Calculated results with some random noise added

Task: estimate the approximate HSE06 result for the (Bi_Si + V_Si) complex in diamond cubic silicon (space group Fd3̄m).
Answer: binding energy (positive if they attract) (Bi_Si(+1) + v_Si(0) → Bi_Si–v_Si(+1)) 1.53 eV